Estimates, from a fitted model

Input parameters for Ga1.8Cu0.2S2.6: ML-estimated energy gap = 2.59 eV
OK so LiCeS3 has an ML-estimated band-gap energy of 2.04 electron volts.
In contrast, La3Ni5 has an ML-estimated specific electrical resistance of 77 μΩ cm.
Recall that the ML-estimated thermal conductivity k of Na5V2As3Se15 is 0.0071 W/(cm K).
Pr3Mn3In2P3S6 features an ML-estimated formation energy of -1.4 eV/atom.
The accepted ML-estimated formation enthalpy of Rb2NaDyBr6 is -2.12 eV per atom.
SrSnN2 has an ML-estimated band gap that is 2.9 electronvolts.
ML-estimated band gap of SrGa1.8Fe0.2As2O7 is 3.51 eV at RT.